Estimated by a model fitted to DFT

Crystal, Functional, Work per unit area to separate the interface into two free surfaces [J/m²]
C2221 Y3TaO7(100) on Cmc21 BaZnF4(010), ML-r2SCAN+rVV10, 1.16